Approximate values from a learned model for real and hypothetical materials (not calculations)

compound, symmetry, case, theory, remark, result
a-SiO2/a-HfO2 interface with Ti–Na oxide interlayer (cation ratio 75:25), -, -, ML-DFT-r2SCAN, a learned potential made the glass; this method failed a lab check; the HfO2 is largely crystalline, threshold shift -0.597 V
amorphous Ge16Si5Sb6S61Se12, -, -, ML-r2SCAN+D3, a learned potential made the glass, formation energy -0.23 eV/atom
BaSO4(100) covered by Os(0001), -, -, ML-r2SCAN+rVV10 with HSE06 band edges, -, electron barrier 3.54 eV
non-crystalline Si0.63Mg0.21B0.16OxNy (N/(N+O) = 0.37), -, -, ML-r2SCAN+rVV10, a learned potential made the glass, formation energy -2.15 eV/atom
a-Co66P29Si5, -, -, ML-DFT-r2SCAN, a learned potential made the glass; the modulus is about 15% above a fully relaxed glass's, Young's modulus 180 GPa
Ni(111)/ML HfSe2 junction, -, -, ML-r2SCAN+rVV10, -, unrelaxed work of separation 1.13 J/m²
HfFeCu2, C2, "Hf_{i} diffusion, path: the easiest", ML-r2SCAN on a learned potential's paths, -, migration barrier 0.74 eV
"β-Al0.5In0.25Ga1.25O3/β-(AlxGa1−x)2O3 (x = 0.625) interface, coherently strained to (001)-oriented β-In0.25Ga1.75O3", -, -, an ML model of a dielectric-dependent hybrid + SOC, this method failed a lab check, hole barrier from the first layer into the second 0.25 eV
Sr2CaO3, P-3m1, lanthanum substitutional on strontium, ML-DFT-HSE06, further charges may be stable, transition level above valence band (+1/0) 4.92 eV
Ag5CS5, I4/mmm, -, ML-DFT-r2SCAN, -, bulk modulus 63 GPa
Tb2PdAg, Fm-3m, (100) surface, ML-DFT-r2SCAN, -, surface energy 1.24 J/m²
NiPtSi, I4/mmm, -, ML-DFT-r2SCAN, -, shear modulus 72 GPa
PbTiO3(100) (P4mm) with a V5Si3(100) (I4/mcm) overlayer, -, -, ML-r2SCAN+rVV10, this method failed a lab check, work of separation 2.82 J/m²
AgCd2AlS4, I-42m, Fe on Al's site, ML-DD-RSH-CAM, further charges may be stable, transition level above valence band (0/-1) 1.92 eV
Nb(110) on MgO(110) (rock salt structure), -, -, ML-r2SCAN+rVV10 with HSE06 band edges, -, electron barrier 2.41 eV
amorphous Hf48Si40Ta12 oxide, -, -, ML-r2SCAN+rVV10, a learned potential made the glass, density 6.14 g/cm³
SrNH, Pnma, "germanium substitutional on nitrogen, in the growth that favours it most", ML-r2SCAN with HSE06 band edges, further charges may be stable, formation energy with Fermi level in mid gap 3.87 eV
Mg8Zn2SeTe9, P3m1, (11-20) surface, ML-DFT-r2SCAN, -, ionization potential 5.90 eV
Ba6Ag5In, F-43m, -, ML-DFT-r2SCAN, -, plasma frequency 2.64 eV
BeHgSn2P4, I-4, -, ML-r2SCANh, -, electronic permittivity 11.0
Mo3Ga(111) (Pm-3n) with an InP(111)B (F-43m) overlayer, -, -, ML-r2SCAN+rVV10, this method failed a lab check, work of separation 3.94 J/m²
film of Ca3VN3(010) (Cmcm) on Si2CN4(100) (Aea2), -, -, ML-r2SCAN+rVV10 with HSE06 band edges, -, valence offset (film less substrate) 2.19 eV
Rb2NaYbBr6, Fm-3m, "thulium substitutional on ytterbium, in the growth that favours it most", ML-r2SCAN+rVV10 with HSE06 band edges, further charges may be stable, formation energy with Fermi level in mid gap 0.02 eV
K2PaSbO6, Fm-3m, -, ML-DFT-r2SCAN, -, electronic permittivity 3.94
"β-AlxIn1−xGaO3 (x = 0.75)/β-(AlxGa1−x)2O3 (x = 0.375) interface, coherently strained to (001)-oriented β-In0.25Ga1.75O3", -, -, an ML model of a dielectric-dependent hybrid + SOC, this method failed a lab check, electron barrier from the first layer into the second 0.14 eV
Ni4Ag3B8Ir2SeO6, I4/mmm, -, ML-r2SCAN+U, -, bulk modulus 115 GPa
NbN(100)/ML BiOI junction, -, -, ML-r2SCAN+rVV10 with HSE06 band edges, this method failed a lab check, electron barrier -0.77 eV
YTaO4(−111) covered by CuZn(110), -, -, ML-r2SCAN+rVV10 with HSE06 band edges, -, electron barrier 1.73 eV
CaCu2Sb2S6, P-1, -, ML-DFT-HSE06, -, estimated band gap 1.35 eV
CaLuGePbO6, P1, -, ML-r2SCAN+U, -, mean electron effective mass 1.71 electron masses
YRu2RhB2, Imm2, -, ML-DFT-r2SCAN, -, bulk modulus 221 GPa
non-crystalline Ge0.81Ti0.19OxNy (N/(N+O) = 0.07), -, -, ML-DFT-r2SCAN, a learned potential made the glass, formation energy -2.16 eV/atom